Estimated by a model fitted to DFT

Cmcm ZrSi2(010) on Pmc21 AlGaN2(100) [wurtzite (11-20)]; ML-estimated r2SCAN+rVV10 (remark: this method failed a lab check: work of separation); work of separation: 3.24 J m⁻²
hexagonal molybdenum monocarbide (10-10)/orthorhombic Nb2B3(010); ML-estimated r2SCAN+rVV10; work of separation: 5.17 J m⁻²